Machine-learning estimates, not calculations

| Compound | Functional | Interface separation energy [J m-2] |
|---|---|---|
| R-3m B6As(10-11) on Fd-3m Si(111) | estimated r²SCAN+rVV10 | 2.48 |
| LaMg3(100) [Fm-3m] on top of HfRu(100) [Pm-3m] | estimated r²SCAN+rVV10 | 4.03 |
| Pbcn W2C(010) on Fm-3m ZrB12(111) | estimated r²SCAN+rVV10 | 5.33 |
| TiSb2(101) [I4/mcm] on top of Co2MnSi(111) [Fm-3m] | estimated r²SCAN+rVV10 | 3.2 |